formula	symmetry	case	theory	remark	result
amorphous Sn47Ca24As18Ga11 oxide	-	-	ML-r2SCAN+rVV10	a learned potential made the glass	formation energy -2.05 eV/atom
amorphous Zn-In-Ga-O (cation ratio Zn:In:Ga = 73:16:11)	-	-	ML-r2SCAN+rVV10	a learned potential made the glass	formation energy -1.64 eV/atom
β-Ga1.75In0.25O3/β-In0.5Al1.5O3 heterostructure, (001) orientation, at the in-plane lattice constant of β-In0.25Ga1.75O3	-	-	an ML model of a dielectric-dependent hybrid+SOC	this method failed a lab check	hole barrier from the first layer into the second 0.30 eV
monolayer ZrSe2 on ZrSiTe	-	-	ML-r2SCAN+rVV10 with HSE06 band edges	this method failed a lab check	electron barrier 0.28 eV
SrMg4Co3Rh	P2	(012) face	ML-RPBE	-	adsorption energy of Cl by RPBE -2.20 eV
rhombohedral Ga7Te10(01-12) with an orthorhombic NiSi(001) overlayer	-	-	ML-r2SCAN+rVV10 with HSE06 band edges	this method failed a lab check	electron barrier 0.85 eV
Ag3PSe4	Pmn21	neutral Ag vacancy, Ag-rich	ML-r2SCAN meta-GGA	-	formation energy 0.36 eV
TiAgIn	F-43m	-	ML-r2SCAN meta-GGA	-	hole mass 1.43 m_e